Task: estimate the ML-r2SCAN result for a-SiO₂/(Ca,Lu)Ox/a-HfO₂ (Ca:Lu = 75:25 in the interlayer) (remark: a learned potential made the glass; this method failed a lab check; the HfO2 is largely crystalline).
Answer: Vth change -0.737 V

Task: estimate the ML-r2SCAN result for a-SiO₂/(V,Ni)Ox/a-HfO₂ (V:Ni = 75:25 in the interlayer) (remark: a learned potential made the glass; this method failed a lab check; the HfO2 is largely crystalline).
Answer: Vth change -0.196 V

Task: estimate the ML-r2SCAN result for a-SiO₂/(Rb,P)Ox/a-HfO₂ (Rb:P = 75:25 in the interlayer) (remark: a learned potential made the glass; this method failed a lab check; the HfO2 is largely crystalline).
Answer: Vth change -1.677 V

Q: What does ML-r2SCAN give for amorphous SiO2/HfO2 with an oxide layer of 50% Ga and 50% Yb (remark: a learned potential made the glass; this method failed a lab check; the HfO2 is largely crystalline)?
A: The Vth change is -0.069 V.